None of the values below was calculated or measured; each is a machine-learned estimate of what the named method would yield. Some random noise has been added.

For the neutral-state binding energy of a defect pair in germanium with Cl at an interstitial site next to interstitial Na, ML-predicted HSE06 yields 1.1 eV.
Note on a substitutional Cu atom adjacent to N at an interstitial site in silicon: defect-pair binding energy (all species neutral, positive for attraction) with ML-predicted HSE06 is about 1.4 eV.
For an extra N atom between lattice sites placed at the CoAl-on-Si(001) interface (remark: an idealized interface), the ML-predicted r2SCAN segregation energy is -3.5 eV.
For the Al_i defect paired with the Be_Si substitutional defect at nearest-neighbour distance in 4H-SiC, the neutral-pair binding energy (positive when the pair is more stable than its separate neutral parts) at the ML-predicted HSE06 level of theory is 6.4 eV.
